These calculated values have been blurred a little, so none is exact

| compound | symmetry | system | theory | remark | result |
|---|---|---|---|---|---|
| A-lanthanum oxide | - | nearest-neighbor Ge(La)–N(O) pair | approximate HSE06 | Ge_La–N_O(+6) may not be converged; Ge_La–N_O(+5) may not be converged | E(5+/6+) - E_VBM 1.05 eV |
| zirconium silicate (ZrSiO4) | I41/amd | nearest-neighbor Al(Si)–Al(Si) pair | approximate HSE06 | Al_Si–Al_Si(+2) can rearrange into a lower defect; the host may rearrange around Al_Si–Al_Si(+2); the host may rearrange around Al_Si–Al_Si(+1) | E(+/2+) - E_VBM -0.13 eV |
| β-gallium oxide | - | nearest-neighbor Si(Ga)–V(Ga) pair | approximate HSE06 | the host may rearrange around Si_Ga–v_Ga(+1); Si_Ga–v_Ga can rearrange into a lower defect | E(2-/+) - E_VBM 2.04 eV |
| zircon-type hafnium silicate | - | nearest-neighbor F(O)–V(Hf) pair | approximate HSE06 | the host may rearrange around F_O–v_Hf(+1) | E(-/+) - E_VBM 1.43 eV |
| hexagonal gallium nitride | - | nearest-neighbor B(Ga)–N(i) pair | approximate HSE06 | - | E(+/2+) - E_VBM 1 eV |
| cubic yttrium oxide | Ia-3 | nearest-neighbor H(i)–O(i) pair | approximate HSE06 | - | E(+/2+) - E_VBM 0.51 eV |
| ordered Hf0.5Zr0.5O2 | Pc | nearest-neighbor V(O)–V(Zr) pair, alloy in an ordered configuration | approximate HSE06 | v_O–v_Zr(-6) may not be converged | E(6-/4-) - E_VBM 5.45 eV |
| anatase (titanium dioxide) | - | nearest-neighbor Mg(Ti)–Mg(Ti) pair | approximate HSE06 | the host may rearrange around Mg_Ti–Mg_Ti(0); the host may rearrange around Mg_Ti–Mg_Ti(-1) | E(-/0) - E_VBM 0.42 eV |